Estimated by a model fitted to DFT

Formula  Functional  Ideal work of separation [J/m2]
CeO2 (111) [Fm-3m] on Na4OI2 (001) [I4/mmm]  ML-estimated r2SCAN+rVV10  0.3